The (10$\bar{2}$) face of alpha-sodium hexahydroaluminate was studied in ML-r²SCAN, where its surface energy γ equals 0.4 J/m2. Within ML-r2SCAN+rVV10, the (10$\bar{1}$) face of La$_{4}$IrPS$_{2}$ (P2/m) is found to have a surface energy γ of 0.8 J/m2. The (010) face of BaMg$_{3}$Rh$_{2}$ (Cmcm) was studied in ML-r²SCAN, where its surface energy γ equals 0.8 J/m2. The (12$\bar{3}$2) face of trirhenium nonabromide (R$\bar{3}$m) was studied in ML-r²SCAN, where its surface energy γ equals 0.0 J/m2. The (310) face of La$_{2}$O$_{2}$(UO$_{4}$) (C2/c) was studied in ML-r2SCAN+rVV10, where its surface energy γ equals 0.9 J/m2. The (001) surface of Ag2In (I4/mmm) was studied in ML-r²SCAN, where its surface energy γ equals 0.8 J/m2. Within ML-r2SCAN+rVV10, the (23-50) surface of AcBr3 (P63/m) is found to have a surface energy γ of 0.3 J/m2. The (105) face of Bi$_{8}$Pd (I4/mmm) was studied in ML-r²SCAN, where its surface energy γ equals 0.3 J/m2.